Task: estimate the ML-r2SCAN result for Ce3Re8TcI9O27 (P-1, No. 2).
Answer: high-frequency dielectric constant ε_∞ (r2SCAN) 6.68

Q: What does ML-r2SCAN give for the (40-1) surface of C14H18I2N2P2 (P2_1, No. 4) (from the bulk band edges)?
A: The E_vac − E_VBM is 5.62 eV.

Task: estimate the ML-r2SCAN result for YLaO3 (R-3c) (temperature: 300).
Answer: κ_L (avg., isotopically pure, 300 K, r2SCAN-BTE) 2.30 W m⁻¹ K⁻¹

Task: estimate the ML-HSE06 result for Cs2CaZn3Ni4F18 (P21/c).
Answer: estimated energy gap 6.03 eV

Task: estimate the ML-r2SCAN result for Sm3Al4Ga4 (Immm, No. 71) (remark: 4f levels left out).
Answer: estimated energy gap 0.00 eV

Q: What does ML-r²SCAN, quasi-harmonic to first order give for HfZrSc6Al8Rh16 (Cm, No. 8)?
A: The r²SCAN orientation-averaged coefficient of linear thermal expansion at room temperature is 8.7 ppm/°C.

Task: estimate the ML-r²SCAN+rVV10 result for the (100) surface of K2PtBr6 (Fm-3m) (from the bulk band edges).
Answer: E_vac − E_VBM 6.02 eV

Q: What does an ML model of a dielectric-dependent hybrid+SOC give for Ca0.5Pb0.5ZrO3/PbHfO3 on Ba0.5Sr0.5Zr0.75Hf0.25O3(001) (remark: this method failed a lab check)?
A: The valence band discontinuity ΔE_v (positive if higher in Ca0.5Pb0.5ZrO3) is 0.14 eV.

Task: estimate the ML-HSE06+SOC result for the GaSb0.625As0.375/In0.5Al0.4375Ga0.0625As heterojunction on a (110) Al0.75Ga0.25As substrate (remark: this method failed a lab check).
Answer: valence band discontinuity ΔE_v (positive if higher in GaAs0.375Sb0.625) 0.85 eV

Q: What does ML-HSE06+SOC give for Al0.1875Ga0.8125As/Cd0.4375Mg0.5625S0.8125Se0.1875 on GaAs0.9375Sb0.0625(001) (remark: this method failed a lab check)?
A: The conduction band discontinuity ΔE_c (positive if higher in Cd0.4375Mg0.5625S0.8125Se0.1875) is -0.21 eV.

Task: estimate the ML-r2SCAN result for HoHfTi3In3Co8 (Pm-3m, No. 221).
Answer: incompressibility 143 GPa

Q: What does ML-PBEsol give for the (0001) surface of Y2In (P6_3/mmc, No. 194)?
A: The WF is 2.88 eV.

Task: estimate the ML-r²SCAN+rVV10 result for TaCO4 (C2/m).
Answer: estimated energy gap 3.14 eV

Task: estimate the ML-r²SCAN with HSE06's shift result for amorphous Ge11Se47Hf42 (remark: a learned potential made the glass; this method failed a lab check).
Answer: estimated E_g (Tauc) 2.27 eV

Q: What does ML-HSE06 give for Sc3SbO7 (Cmcm, No. 63)?
A: The high-frequency dielectric constant is 4.09.

Q: What does an ML model of a dielectric-dependent hybrid+SOC give for Sr0.5Pb0.5TiO3/PbZrO3 on BiScO3(001) (remark: this method failed a lab check)?
A: The valence band discontinuity ΔE_v (positive if higher in Sr0.5Pb0.5TiO3) is 0.08 eV.

Task: estimate the ML-r²SCAN+rVV10 result for rhombohedral RbHoSe2(11-20) with an orthorhombic ZrGeTe4(010) overlayer (remark: this method failed a lab check).
Answer: separation work 0.32 J/m^2

Q: What does ML-r²SCAN+U give for Ti2Ni3B2PtO11 (P-1, No. 2)?
A: The rigidity modulus is 77 GPa.

Task: estimate the ML-r2SCAN result for Pt2FeSn (P4/mmm, No. 123).
Answer: plasma energy 2.99 eV

Q: What does ML-BEEF-vdW, on RPBE's structures give for the (211) surface of Sr3YCo2O8 (Pm)?
A: The H adsorption energy (BEEF-vdW) is -1.83 eV.

Task: estimate the ML-r2SCAN result for VSb(SeO3)4 (P2_1/c, No. 14).
Answer: electron effective mass m* 6.8 mₑ

Task: estimate the ML-r2SCAN result for Fr3BaH6 (Fm-3m, No. 225).
Answer: plasma energy 1.93 eV

Q: What does ML-r2SCAN give for La2MgRhO6 (I-42d, No. 122)?
A: The total (electronic + ionic) dielectric constant is 24.3.

Task: estimate the ML-r²SCAN+rVV10 result for the (110) surface of Rb3SF (Pm-3m).
Answer: E_vac − E_VBM 2.19 eV